Surrogate-model predictions

surrogate r²SCAN+rVV10 run on YSi (111) (Cmcm)/NiSi2 (111) (Fm-3m) interface finished: work of separation = 2.2 J/m2
surrogate r²SCAN+rVV10 run on P63/mmc Hf2S(10-12) on I41md TaP(001) finished: work of separation = 4.7 J/m2
surrogate r²SCAN+rVV10 run on MgCu2 (100) (Fd-3m)/NdBO3 (101) (Pnma) interface (remark: this method failed a lab check: work of separation) finished: work of separation = 1.2 J/m2
surrogate r²SCAN+rVV10 run on NbP (103) (I41md)/Co (10-10) (P63/mmc) interface finished: work of separation = 3.4 J/m2
surrogate r²SCAN+rVV10 run on F-43m HfPdSn(100) on P4/nmm BaHCl(001) finished: work of separation = 1 J/m2
surrogate r²SCAN+rVV10 run on GeTe (110) (Fm-3m)/Ge (100) (Fd-3m) interface finished: work of separation = 1.4 J/m2
surrogate r²SCAN+rVV10 run on NdMg2 (100) (Fd-3m)/YMg (100) (Pm-3m) interface finished: work of separation = 1.9 J/m2
surrogate r²SCAN+rVV10 run on Hf (0001)/Mo-terminated Mo2B (001) interface (remark: this method has passed no lab check, and failed one on pairs that react) finished: work of separation = 4.7 J/m2
surrogate r²SCAN+rVV10 run on NiAs (10-10) (P63/mmc)/CaWO4 (001) (I41/a) interface (remark: this method failed a lab check: work of separation) finished: work of separation = 0.3 J/m2
surrogate r²SCAN+rVV10 run on Pm-3m TmAu(110) on Pm-3m Pd3Sn(110) finished: work of separation = 3.3 J/m2
surrogate r²SCAN+rVV10 run on Hf5Ge3 (0001) (P63/mcm)/SrAgP (10-10) (P63/mmc) interface (remark: this method failed a lab check: work of separation) finished: work of separation = 1.8 J/m2
surrogate r²SCAN+rVV10 run on Ag2ZnSiO4 (010) (Pc)/InGaN2 (010) (Pmc21) [wurtzite (10-10)] interface finished: work of separation = 2.4 J/m2